About these data: all values are estimated by a machine-learned model of the named method and are neither calculated nor measured. Some random noise has been added.

Q: What is the ML-predicted HSE06 complex binding energy for neutral defects (energy released on pairing) for a vacancy of Ge next to interstitial Na in diamond-cubic Ge (Fd-3m)? A: about 1.5 eV.
ML-predicted HSE06 puts the binding energy (positive if they attract) (between neutral defects) for interstitial Co next to interstitial Cr in diamond-cubic Ge (Fd-3m) at 1.1 eV.
With the ML-predicted HSE06 functional, the E_bind (> 0 is attractive) for neutral defects for the Pt-Cl pair (Pt_Si–Cl_Si) in diamond cubic Si (Fd-3m) works out to 1.9 eV.
Estimated neutral-interstitial binding energy for the defect in Si-I made by adding one Ti atom in an interstitial position to a vacancy whose nearest neighbours include two Bi (ML-predicted HSE06): 1.8 eV.
In the case of Ni on Ge's site next to interstitial S in zinc-blende SiGe (F-43m, an ordered alloy), the binding energy Eb for neutral pair from neutral constituents (energy cost of separating the pair) from ML-predicted HSE06 is about 1.3 eV.
The predicted sequential binding energy (energy with which the preformed neutral cluster holds one further neutral interstitial) for the defect in diamond cubic silicon (Fd-3m, #227) made by adding interstitial B to a vacant site bordered by one Te in substitutional positions, using ML-predicted HSE06, is about 6.4 eV.
For the (Hf_i + Zn_Ge) complex in diamond-cubic germanium, the ML-predicted HSE06 pairing energy for neutral defects (positive means attraction) is about 2.0 eV.
Evaluating the total neutral-cluster binding energy for the AlSeV complex in diamond-cubic Ge (Fd-3m) with ML-predicted HSE06 gives about 2.8 eV.
With the ML-predicted HSE06 functional, the binding energy (neutral pair from neutral constituents, positive means attraction) for ruthenium substituting for germanium paired with an interstitial fluorine atom (Ru_{Ge}–F_{i}) in zinc-blende SiGe (ordered alloy structure) works out to 1.2 eV.
Note on the Hf-Se pair (Hf_Si–Se_Si) in zinc-blende SiGe (F-43m, long-range-ordered alloy): Eb (neutral defects, positive = bound) with ML-predicted HSE06 is 0.65 eV.
Q: What is the ML-predicted HSE06 E_bind (isolated defects minus complex) for neutral pair from neutral constituents for a nearest-neighbor Be_Ge–Nb_Ge pair in α-germanium? A: 0.5 eV.
Going by ML-predicted HSE06, the interstitial trapping energy for interstitial Fe trapped by the C2V complex in diamond cubic Si (Fd-3m) (remark: all defects neutral) should be 3.5 eV.
For a Co–Na defect pair (Co_i–Na_i) in Si-I, the binding energy (positive if they attract) (between neutral defects) expected from ML-predicted HSE06 is 1.52 eV.
With exchange and correlation described by ML-predicted HSE06, the binding energy (positive if they attract) (between neutral defects) for the complex formed by a Co substitutional on Ge and a Mg substitutional on Si in zincblende Si0.5Ge0.5 (ordered alloy) is 0.6 eV.
Entry for a vacancy decorated with three Se on adjacent substitutional sites in diamond cubic Si (Fd-3m) with an extra Ti atom between lattice sites attached: ML-predicted HSE06 sequential binding energy (energy with which the preformed neutral cluster holds one further neutral interstitial) = about 1.2 eV.
The ML-predicted HSE06 binding energy (energy cost of separating the pair) for neutral pair from neutral constituents for the iron-yttrium pair (Feᵢ–Y_Ge) in zinc-blende SiGe (an ordered alloy) is 2.14 eV.
The ML-predicted HSE06 result for the binding energy (isolated defects minus complex) for neutral defects of the complex formed by niobium on a lattice site and gallium on a lattice site (Nb_Si–Ga_Si) in diamond cubic Si (Fd-3m, cubic) is 1.0 eV.
